Calculated results with some random noise added

{"compound": "wurtzite AlN", "space_group": "P63mc", "system": "empty N lattice site and the Si-on-Al substitution on neighbouring sites", "method": "approximate HSE06", "binding energy (positive if they attract) (Si_Al(+1) + v_N(+1) → Si_Al–v_N(+2)) [eV]": -0.76}
{"compound": "4H-SiC", "system": "Mg in place of one Si atom beside substitutional Al on the Si sublattice", "method": "approximate HSE06", "E_B (neutral) [eV]": 0.44}
{"compound": "diamond cubic Si", "space_group": "Fd-3m", "system": "tin on the silicon site next to a F_i interstitial", "method": "approximate HSE06", "complex binding energy for total charge +1 [eV]": -0.19}